A fitted model's guesses for real and hypothetical materials (not first-principles results).

Calculations on Pd2HfGa [P63/mmc] with ML-r2SCAN yield a bulk modulus K of 168 GPa.
Calculations on a barium-on-zirconium antisite in triclinic ZrBa4Sb4 [P-1, triclinic] (at the allowed chemical potentials that minimize its formation energy) with ML-r²SCAN with HSE06 band edges (remark: further charges may be stable) yield a defect formation energy E^f for a mid-gap Fermi level of 1.8 eV.
Calculations on amorphous Si92Ni8 oxynitride with 20% N with ML-r²SCAN+rVV10 (remark: a learned potential made the glass) yield a modulus of elasticity of 97 GPa.
Calculations on β-Al0.5Ga1.5O3/β-Al0.5In0.5GaO3 on β-Al0.5Ga1.5O3(010) with an ML model of a dielectric-dependent hybrid with spin–orbit coupling (remark: this method failed a lab check) yield a ΔEv (β-Al0.5Ga1.5O3 relative to β-Al0.5In0.5GaO3) of -0.2 eV.